Machine-learned estimates follow: all values approximate what the named method would give, and none is a calculation or measurement. Some random noise has been added.

For interstitial Au trapped by a vacancy with two S on neighbouring lattice sites in silicon, estimated HSE06 gives the interstitial detachment energy (cost of moving the added interstitial far from the cluster, all species neutral) as 3.8 eV.
Method: estimated HSE06; property: interstitial detachment energy (cost of moving the added interstitial far from the cluster, all species neutral); structure: Si containing an interstitial Zr atom attached to the AlV complex; value: 2.4 eV.
Evaluating the segregation energy (best interface site versus semiconductor bulk, negative values favour pile-up) for interstitial S at an interface site in the Sc/Si(001) stack (remark: an idealized interface) with estimated r2SCAN gives -5.62 eV.
The estimated r2SCAN segregation energy (energy change on moving the dopant from inside the semiconductor to its most stable interface site) for the C interstitial sitting between the amorphous HfTiO4 film and the Si(001) surface (remark: an idealized interface; a learned potential made the glass) is -1.16 eV.
Here the binding energy (energy released when two neutral defects form a neutral pair) for a vacancy left by a missing Zn atom as a nearest neighbour of the Ti-on-Zn substitution in ZnO is given by estimated HSE06 as 3.40 eV.
